Estimated by a model fitted to DFT

With surrogate HSE06, we obtain for the C_O–K_i center in bixbyite In2O3 a binding energy (positive if they attract) (between neutral defects) of 0.07 eV.

With ML-HSE06, we obtain for the B_Ga–Na_i center in GaN a binding energy (positive if they attract) (Fermi level at the valence band's top) of 0.22 eV.

With surrogate HSE06, we obtain for the Hf_Ga–Sr_Ga center in β-Ga2O3 in C2/m, no. 12 a binding energy (positive if they attract) (Hf_Ga(+1) + Sr_Ga(-1) → Hf_Ga–Sr_Ga(0)) of 0.5 eV.

Calculations on the Ag_C–Sr_C center in C in Fd-3m, no. 227 with ML-HSE06 yield a binding energy (positive if they attract) (Ag_C(0) + Sr_C(+1) → Ag_C–Sr_C(+1)) of 7.7 eV.

With ML-predicted HSE06, we obtain for Ca on Al's site next to Te on As's site in zinc-blende AlAs in F-43m a binding energy (positive if they attract) (Ca_Al(-1) + Te_As(+1) → Ca_Al–Te_As(0)) of 0.57 eV.

With estimated HSE06, we obtain for Fe on Zr's site next to W on Hf's site in HfZrO4 in Pc (an ordered alloy) a binding energy (positive if they attract) (Fe_Zr(-2) + W_Hf(-2) → Fe_Zr–W_Hf(-4)) of -0.2 eV.

Calculations on a vacancy of Zn next to interstitial F in zinc-blende ZnS in F-43m with ML-HSE06 yield a binding energy (positive if they attract) (v_Zn(-2) + F_i(-1) → v_Zn–F_i(-3)) of -0.87 eV.

Calculations on the Li_i–Si_i center in Si with estimated HSE06 yield a binding energy (positive if they attract) (Fermi level at the valence band's top) of -0.4 eV.

With estimated HSE06, we obtain for the B_In–W_Ga center in InGaZnO4 in P2/m, no. 10 (atomically ordered alloy) a binding energy (positive if they attract) (B_In(0) + W_Ga(+3) → B_In–W_Ga(+3)) of 0.48 eV.

Calculations on the Nb_Mo–N_i center in molybdenite (MoS2) in P63/mmc, no. 194 with ML-HSE06 yield a binding energy (positive if they attract) (Nb_Mo(-1) + N_i(+1) → Nb_Mo–N_i(0)) of 0.75 eV.

With estimated HSE06, we obtain for the Be_Hf–F_i center in o-HfO2 in Pca21, no. 29 a binding energy (positive if they attract) (Be_Hf(-1) + F_i(0) → Be_Hf–F_i(-1)) of 1.74 eV.

With estimated HSE06, we obtain for Te on O's site next to a vacancy of Ge in alpha-quartz GeO2 in P3121 a binding energy (positive if they attract) (Te_O(+2) + v_Ge(0) → Te_O–v_Ge(+2)) of 8.23 eV.

With ML-HSE06, we obtain for Ga on Al's site next to W on Al's site in α-Al2O3 in R-3c a binding energy (positive if they attract) (Ga_Al(0) + W_Al(-1) → Ga_Al–W_Al(-1)) of 0.13 eV.

With ML-HSE06, we obtain for the Sb_Si–H_i center in zinc-blende SiGe in F-43m, no. 216 (atomically ordered alloy) a binding energy (positive if they attract) (Fermi level at the conduction band's bottom) of 0.55 eV.

Calculations on Y on Cu's site next to interstitial C in Cu2O in Pn-3m with estimated HSE06 yield a binding energy (positive if they attract) (Y_Cu(+1) + C_i(-1) → Y_Cu–C_i(0)) of 2.29 eV.

Calculations on the C_Ga–In_Ga center in GaAs with estimated HSE06 yield a binding energy (positive if they attract) (C_Ga(-1) + In_Ga(0) → C_Ga–In_Ga(-1)) of 0.2 eV.